Q: What does ML-r²SCAN give for the Al2O3–crystalline Os3Ta interface (remark: a learned potential made the glass)?
A: The unrelaxed interfacial separation energy per unit area is 2.44 J m-2.

Q: What does ML-r²SCAN give for the Al2O3–AlBe interface, with 2 O/nm² at the interface (remark: a learned potential made the glass)?
A: The unrelaxed interfacial separation energy per unit area is 2.32 J m-2.

Task: estimate the ML-r²SCAN result for the ZrO2–largely disordered PtY interface (remark: a learned potential made the glass).
Answer: unrelaxed interfacial separation energy per unit area 4.14 J m-2

Task: estimate the ML-r²SCAN result for the HfO2–crystalline Rh3Pd interface (remark: a learned potential made the glass).
Answer: unrelaxed interfacial separation energy per unit area 1.30 J m-2

Q: What does ML-r²SCAN give for the Al2O3–TcZr interface (remark: a learned potential made the glass)?
A: The unrelaxed interfacial separation energy per unit area is 3.11 J m-2.

Task: estimate the ML-r²SCAN result for the ZrO2–Cu3Ag interface (remark: a learned potential made the glass).
Answer: unrelaxed interfacial separation energy per unit area 0.85 J m-2

Q: What does ML-r²SCAN give for the HfO2–crystalline Ru3Pt interface (remark: a learned potential made the glass)?
A: The unrelaxed interfacial separation energy per unit area is 1.49 J m-2.

Q: What does ML-r²SCAN give for the SiO2–crystalline NbTaN2 interface (remark: a learned potential made the glass)?
A: The unrelaxed interfacial separation energy per unit area is 0.54 J m-2.

Task: estimate the ML-r²SCAN result for crystalline Ru3Hf on amorphous ZrO2 (remark: a learned potential made the glass).
Answer: unrelaxed interfacial separation energy per unit area 3.47 J m-2

Task: estimate the ML-r²SCAN result for the SiO2–crystalline MoTiC2 interface (remark: a learned potential made the glass).
Answer: unrelaxed interfacial separation energy per unit area 0.59 J m-2

Q: What does ML-r²SCAN give for the SiO2–Y3Ba interface (remark: a learned potential made the glass)?
A: The unrelaxed interfacial separation energy per unit area is 3.05 J m-2.

Task: estimate the ML-r²SCAN result for Y3W on amorphous Al2O3 (remark: a learned potential made the glass).
Answer: unrelaxed interfacial separation energy per unit area 3.63 J m-2

Q: What does ML-r²SCAN give for the HfO2–Nb3Ti interface (remark: a learned potential made the glass)?
A: The unrelaxed interfacial separation energy per unit area is 3.40 J m-2.

Q: What does ML-r²SCAN give for the ZrO2–Pt3Be interface, with 7 O/nm² at the interface (remark: a learned potential made the glass)?
A: The unrelaxed interfacial separation energy per unit area is 3.25 J m-2.

Task: estimate the ML-r²SCAN result for the HfSiO4–CrNb interface (remark: a learned potential made the glass).
Answer: unrelaxed interfacial separation energy per unit area 1.96 J m-2

Q: What does ML-r²SCAN give for the ZrO2–Cu3Co interface (remark: a learned potential made the glass)?
A: The unrelaxed interfacial separation energy per unit area is 1.30 J m-2.